formula	symmetry	theory	remark	result
Fm3̄m CaF₂ (111) with a P6₃/mmc Ti₂AlN (101̄0) overlayer	-	ML-r²SCAN+rVV10 with HSE06 band edges	this method failed a lab check	E_c − E_F at the interface 2.28 eV
Ta₅AuS(110) surface	F4̄3m	ML-RPBE	-	E_ads(O) from RPBE -2.51 eV
Ra₃Sc₂O₅S	P4/mmm	ML-r2SCAN	-	effective mass of a hole (m*_h) 1.36 mₑ
TiN (001) with a Cu (001) overlayer	-	ML-r²SCAN+rVV10	this method failed a lab check	separation work 1.93 J/m²